* a-Se-S-Sb (35 at.% S and 23 at.% Sb, balance Se): ML-r²SCAN (remark: a learned potential made the glass) total dielectric constant (electronic + ionic) 15.5
* amorphous Nb54Zr39Sr7 oxide: ML-r²SCAN (remark: a learned potential made the glass) total dielectric constant (electronic + ionic) 22.3
* amorphous silicon lanthanum boron tantalum oxide (La/(Si+La+B+Ta) = 0.22, B/(Si+La+B+Ta) = 0.1, Ta/(Si+La+B+Ta) = 0.09): ML-r²SCAN (remark: a learned potential made the glass) total dielectric constant (electronic + ionic) 8.5
* amorphous silicon barium magnesium oxide (Ba/(Si+Ba+Mg) = 0.38, Mg/(Si+Ba+Mg) = 0.05): ML-r²SCAN (remark: a learned potential made the glass) total dielectric constant (electronic + ionic) 9.3
* amorphous hafnium titanium silicon oxide (Hf₀.₆₁Ti₀.₃₁Si₀.₀₈O₂): ML-r²SCAN (remark: a learned potential made the glass) total dielectric constant (electronic + ionic) 19.7
* a-SiZrON (36.8 at.% Si, 1.1 at.% Zr, 34.1 at.% O and 27.9 at.% N): ML-r²SCAN (remark: a learned potential made the glass) total dielectric constant (electronic + ionic) 6.24
* a-Se-As-Zr-Te (27 at.% As, 25 at.% Zr and 6 at.% Te, balance Se): ML-r²SCAN (remark: a learned potential made the glass) total dielectric constant (electronic + ionic) 19.2
* amorphous tin germanium indium zinc oxide (Ge/(Sn+Ge+In+Zn) = 0.33, In/(Sn+Ge+In+Zn) = 0.22, Zn/(Sn+Ge+In+Zn) = 0.06): ML-r²SCAN (remark: a learned potential made the glass) total dielectric constant (electronic + ionic) 12.9